Estimated by a model fitted to DFT

surrogate r2SCAN+rVV10 predicts that a hexagonal TaSi₂(0001)/tetragonal SrNb₄O₆(001) stack has a work of separation of 1.79 J/m². surrogate r2SCAN+rVV10 gives a tetragonal TiAlN₂(001) [rock salt (100)]/cubic CuCl(110) stack (remark: this method failed a lab check: work of separation) a work of separation of 0.85 J/m². surrogate r2SCAN+rVV10 predicts that an orthorhombic YGe(010)/orthorhombic Cu₃Sn(100) stack has a work of separation of 1.95 J/m². surrogate r2SCAN+rVV10 gives a cubic YIr₂(111)/zircon-type HfSiO₄(101) stack (remark: this method failed a lab check: work of separation) a work of separation of 2.13 J/m². surrogate r2SCAN+rVV10 predicts that an orthorhombic IrGe(001)/columbite-type CaNb₂O₆(100) stack (remark: this method failed a lab check: work of separation) has a work of separation of 1.08 J/m². surrogate r2SCAN+rVV10 gives Fd-3m ZnCr2O4(110) on P-62m SrP(10-10) a work of separation of 2.03 J/m². surrogate r2SCAN+rVV10 gives a hexagonal LaZn₅(101̄0)/rhombohedral InSe(0001) stack (remark: this method failed a lab check: work of separation) a work of separation of 1.02 J/m². surrogate r2SCAN+rVV10 predicts that a cubic SrTl(100)/monoclinic Al₂O₃(100) stack (remark: this method failed a lab check: work of separation) has a work of separation of 0.6 J/m². surrogate r2SCAN+rVV10 predicts that a tetragonal BaHfN₂(001)/rhombohedral KYS₂(101̄4) stack has a work of separation of 1.13 J/m². surrogate r2SCAN+rVV10 gives a cubic LaNi₂(111)/cubic C(111) stack (remark: this method failed a lab check: work of separation) a work of separation of 4.08 J/m². surrogate r2SCAN+rVV10 predicts that Immm V3B4(001) on P63/mmc Ti(10-11) has a work of separation of 5.35 J/m². surrogate r2SCAN+rVV10 predicts that a cubic AgBr(100)/orthorhombic AgCuS(110) stack has a work of separation of 0.59 J/m².